Learned estimates of DFT results for materials that may not exist (not first-principles results).

UGeS (I4/mmm) by ML-HSE -> estimated bandgap energy 0.00 eV
BaHI(001) on a BaAg₅(10-10) substrate by ML-r²SCAN+rVV10 (remark: this method failed a lab check) -> work per unit area to separate the interface into two free surfaces 0.55 J/m²
monoclinic SrHAsO₄·2H₂O (Cc, #9) by ML-r²SCAN and r²SCAN+rVV10 -> high-frequency relative permittivity 2.58
tetragonal HfInGa₂ (I4/mmm, #139), (112) slab by ML-r²SCAN -> work function φ 4.14 eV
tetragonal Mg₄PdZn (I422, #97), (112) slab by ML-r²SCAN -> work function φ 3.76 eV
rhombohedral ZnSiP₂ (R3, #146) by ML-HSE -> estimated bandgap energy 1.89 eV
tetragonal Y₃Ta₂N₅Se₂ (I4/mmm, #139) by ML-r²SCAN -> estimated bandgap energy 0.37 eV
Ba6CoAg (P-31c), (0001) surface by ML-r²SCAN -> work function φ 2.46 eV
TiB2 (P6/mmm) by ML-GGA-PBEsol -> electrical resistivity at 300 K 5.9 micro-ohm cm
Al0.625Ga0.375As/InAs0.25P0.75 on GaAs(001) by ML-HSE06 + SOC (remark: this method failed a lab check) -> E_v(first layer) - E_v(second layer) -0.23 eV
Mg₀.₃₁₂₅Cd₀.₆₈₇₅S/CdS on InP(110) by ML-HSE06 + SOC (remark: this method failed a lab check) -> E_v(first layer) - E_v(second layer) -0.19 eV
β-Al₀.₂₅In₀.₂₅Ga₁.₅O₃/β-Ga₁.₇₅In₀.₂₅O₃ on β-In₀.₂₅Ga₁.₇₅O₃(−201) by an ML model of a dielectric-dependent hybrid + SOC (remark: this method failed a lab check) -> E_c(second layer) - E_c(first layer) -0.14 eV
cubic Bi₂Mn₃O₉ (I23, #197), manganese hopping between interstitial positions, ion charge: 3, path: the easiest by ML-HSE06 on a learned potential's paths -> diffusion energy barrier 1.47 eV
orthorhombic GaAl₄Sb₅ (Imm2, #44), Ba_Ga by ML-r²SCAN+rVV10 with HSE06 band edges (remark: further charges may be stable) -> acceptor ionization energy (0/−1) 0.19 eV
hexagonal La₃UO₆Cl₃ (P6₃/m, #176), neutral Va_O, O-rich by ML-HSE -> formation enthalpy 3.93 eV
orthorhombic RbAgMgBr₄ (Pnma, #62) by ML-r²SCAN, quasi-harmonic to first order -> α_V/3 at 300 K (r2SCAN) 30.8 ppm/K
monoclinic CsGaSe₃ (P2₁/c, #14) by ML-r²SCAN -> electronic part of the relative permittivity at the r²SCAN level 4.55
LaSc₀.₂₅Al₀.₇₅O₃/Sr₀.₅Ca₀.₅Zr₀.₇₅Ti₀.₂₅O₃ on LaAl₀.₇₅Sc₀.₂₅O₃(001) by an ML model of a dielectric-dependent hybrid + SOC (remark: this method failed a lab check) -> E_c(second layer) - E_c(first layer) -1.31 eV
V₃S(110) on a SnSe₂(0001) substrate by ML-r²SCAN+rVV10 (remark: this method failed a lab check) -> work per unit area to separate the interface into two free surfaces 2.22 J/m²
tetragonal Mg₄Al₁₂Sb₄PdPt₃ (P4/mmm, #123) by ML-r²SCAN -> enthalpy of formation -0.53 eV/atom
bilayer of TeCl₂O₈ by ML-r²SCAN+rVV10 (remark: this method failed a lab check) -> energy per unit area required to separate the layers 0.256 J/m²
P21/c MoO2(010) on Pnma MoO3(100) by ML-r²SCAN+rVV10 with HSE06 band edges (remark: this method failed a lab check) -> E_c − E_F at the interface 0.33 eV
Pa2Pb2CO7 (Pmc21) by ML-HSE -> estimated bandgap energy 3.53 eV
Pd(111) in contact with HfO₂(110) (polar orthorhombic hafnia type) by ML-r²SCAN+rVV10 (remark: this method failed a lab check) -> reversible work per unit area to separate the interface into two free surfaces 1.68 J/m²
LaYO₃(100)/Sr₃P₂O₈(01-12) heterostructure by ML-r²SCAN+rVV10 with HSE06 band edges -> E_v(film) - E_v(substrate) 1.09 eV
GaSb(100)/AgInTe₂(001) heterostructure by ML-r²SCAN+rVV10 with HSE06 band edges -> E_v(film) - E_v(substrate) 0.23 eV
trigonal Mn₃Al₂Se₂S₆ (P3m1, #156), (01-12) slab by ML-RPBE -> carbon adsorption energy calculated with the RPBE functional 3.65 eV
EuPd2Bi2 (Amm2) by ML-r²SCAN+rVV10 -> enthalpy of formation -0.63 eV/atom
amorphous Zr₀.₈Y₀.₁₃Al₀.₀₇O₀.₈₉₁N₀.₆₇₂ by ML-r²SCAN+rVV10 (remark: a learned potential made the glass) -> material density 5.38 g cm⁻³
Zr₂Ga/Ga₂AsSb(110) by ML-r²SCAN -> interfacial energy σ 0.09 J/m²
a-Al₂O₃ covered by Y₃Al by ML-r²SCAN (remark: a learned potential made the glass) -> work of separation W_sep without relaxation 3.65 J/m²
Mo3Mn on amorphous HfO2 with 4.5 O/nm² between them by ML-r²SCAN (remark: a learned potential made the glass; this method failed a lab check) -> effective work function (EWF) 4.26 eV